crystal & space group & case & method & remark & result \\
\hline
As$_3$Hf$_2$NaO$_{12}$ & R$\bar{3}$c, rhombohedral & Al atom occupying a Hf lattice site, in the growth that favours it most & ML-r2SCAN with HSE06 band edges & further charges may be stable & formation energy with Fermi level in mid gap 0.8 eV \\
InAlP$_2$ (indium aluminum phosphide) & I$\bar{4}$2d, tetragonal & Mg atom occupying an Al lattice site, in the growth that favours it most & ML-r2SCAN with HSE06 band edges & further charges may be stable & formation energy with Fermi level in mid gap 0.4 eV \\
RbNaSnO$_3$ (rubidium sodium tin oxide) & C2/c, monoclinic & Sn-on-Rb antisite, in the growth that favours it most & ML-r2SCAN with HSE06 band edges & further charges may be stable & formation energy with Fermi level in mid gap 0.6 eV \\
Mg$_3$N$_6$Sb$_2$Zn & P2$_1$, monoclinic & Na interstitial & an ML model of the study of a defect (r2SCAN, against HSE06's band edges) & further charges may be stable & defect's formation energy in mid-gap, under the growth that favours it 1.5 eV \\